Machine-learning estimates, not calculations

| Formula | Space group | Case | Functional | Diffusion barrier [eV] |
|---|---|---|---|---|
| SiC | F-43m | W_C bound to a nearest-neighbour C vacancy in charge state +1, 3C | ML-predicted r2SCAN | 5.31 |